* C24H34O2Se2 (space group P-1): ML-r²SCAN+rVV10 mean electron mass 5 electron masses
* BaHgCuO3 (space group Imm2): ML-DFT (r2SCAN) mean electron mass 1.2 electron masses
* HfCeO4 (space group I4_1/a): ML-DFT (r2SCAN) mean electron mass 24 electron masses
* RbBaNbO4 (space group P2_1/c): ML-DFT (r2SCAN) mean electron mass 0.8 electron masses
* Ba8Mn8O21 (space group C2): ML-DFT (r2SCAN) mean electron mass 9 electron masses
* K8CaSc6GeS16 (space group P2/m): ML-r²SCAN+rVV10 mean electron mass 0.6 electron masses
* FrCsBe2P6O18 (space group P2_12_12_1): ML-DFT (r2SCAN) mean electron mass 0.5 electron masses
* C16H22N4NiO10S2 (space group P-1): ML-r²SCAN+rVV10 mean electron mass 8 electron masses
* ZnC2O4·4H2O (space group P3_121): ML-r²SCAN+rVV10 mean electron mass 9 electron masses
* NaTaTeO6 (space group P-31c): ML-DFT (r2SCAN) mean electron mass 0.8 electron masses
* Sb2(HPO3)3 (space group P-1): ML-DFT (r2SCAN) mean electron mass 2.4 electron masses
* Co2Si3Ge3O15 (space group Pca2_1): ML-DFT (r2SCAN) mean electron mass 21 electron masses
* Cs2KSr3Br9 (space group P1): ML-r²SCAN+rVV10 mean electron mass 0.4 electron masses
* LuOF (space group R-3m): ML-DFT (r2SCAN) mean electron mass 1.2 electron masses
* Mg3Ni3Sn2P6S20 (space group P2_1): ML-DFT (r2SCAN) mean electron mass 12 electron masses
* ZnV2TeO8 (space group P2_1/c): ML-r²SCAN+U mean electron mass 4 electron masses
* K2Sc2SnSe6 (space group C2/m): ML-r²SCAN+rVV10 mean electron mass 0.7 electron masses
* BaLiSn2PPb (space group P-1): ML-DFT (r2SCAN) mean electron mass 0.3 electron masses
* FrUCl6 (space group Pca2_1): ML-r²SCAN+U mean electron mass 17 electron masses
* MgTa2O3(PO4)2 (space group C222): ML-DFT (r2SCAN) mean electron mass 1.4 electron masses
* natroxalate (Na2C2O4): ML-DFT (r2SCAN) mean electron mass 4 electron masses
* RbPd2Se3 (space group R-3m): ML-DFT (r2SCAN) mean electron mass 0.4 electron masses
* Y2MoRuO7 (space group P1): ML-r²SCAN+U mean electron mass 3 electron masses
* Mn3ZnBi4S8Br4 (space group P-1): ML-r²SCAN+rVV10 mean electron mass 0.6 electron masses